crystal, method, electron Schottky barrier [eV]
Tl (0001) deposited on scheelite-structured SrMoO4 (112), ML-r²SCAN+rVV10 with HSE06 band edges, 0.81
Co(0001) on NaTaO3(001) (orthorhombic perovskite structure), ML-r²SCAN+rVV10 with HSE06 band edges, 0.28
Mo (110) deposited on Ca-terminated orthorhombic perovskite-structured CaTiO3 (010), ML-r²SCAN+rVV10 with HSE06 band edges, 0.35
Os (0001) deposited on rock salt-structured BaO (001), ML-r²SCAN+rVV10 with HSE06 band edges, 1.96
Cu3Au (111) deposited on fluorite-structured PbF2 (110), ML-r²SCAN+rVV10 with HSE06 band edges, 2.53
Cu (001) deposited on orthorhombic perovskite-structured LaGaO3 (120), ML-r²SCAN+rVV10 with HSE06 band edges, 2.34
Nb (110) deposited on BN (110) (zinc blende type), ML-r²SCAN+rVV10 with HSE06 band edges, 3.22
Pd (111) deposited on wurtzite-structured GaN (10−10), ML-r²SCAN+rVV10 with HSE06 band edges, 1.77
Rh (111) deposited on β-NaFeO2-structured MgSiN2 (100), ML-r²SCAN+rVV10 with HSE06 band edges, 3.46
Ni (111) deposited on C (111) (diamond type), ML-r²SCAN+rVV10 with HSE06 band edges, 3.97
Re (0001) deposited on matlockite-structured LaOBr (001), ML-r²SCAN+rVV10 with HSE06 band edges, 1.42
Cu3Au (111) deposited on Sr-terminated orthorhombic perovskite-structured SrSnO3 (010), ML-r²SCAN+rVV10 with HSE06 band edges, 0.77
Rh (001) deposited on ilmenite-structured ZnTiO3 (0001), ML-r²SCAN+rVV10 with HSE06 band edges, 2.08
Cu3Au (111) deposited on ZrO2-terminated cubic perovskite-structured BaZrO3 (001), ML-r²SCAN+rVV10 with HSE06 band edges, 1.85
Ir(001) on YVO4(110) (zircon structure), ML-r²SCAN+rVV10 with HSE06 band edges, 0.75
Cu (001) deposited on rhombohedral trifluoride-structured AlF3 (01−12), ML-r²SCAN+rVV10 with HSE06 band edges, 1.95
Cu (111) deposited on ilmenite-structured ZnTiO3 (0001), ML-r²SCAN+rVV10 with HSE06 band edges, 2.17
CuAu (101) deposited on Al-terminated γ-LiAlO2-structured LiAlO2 (101), ML-r²SCAN+rVV10 with HSE06 band edges, 3.50
Mo (110) deposited on scheelite-structured CaWO4 (112), ML-r²SCAN+rVV10 with HSE06 band edges, 1.14
Zn (0001) deposited on wurtzite-structured GaN (11−20), ML-r²SCAN+rVV10 with HSE06 band edges, 1.09
Au (111) deposited on orthorhombic perovskite-structured LaGaO3 (100), ML-r²SCAN+rVV10 with HSE06 band edges, 2.56
CuPd (110) deposited on rhombohedral trifluoride-structured AlF3 (10−10), ML-r²SCAN+rVV10 with HSE06 band edges, 2.66
Fe (110) deposited on orthorhombic perovskite-structured SrHfO3 (001), ML-r²SCAN+rVV10 with HSE06 band edges, 1.64
CuZn (110) deposited on fluorite-structured CdF2 (111), ML-r²SCAN+rVV10 with HSE06 band edges, 0.43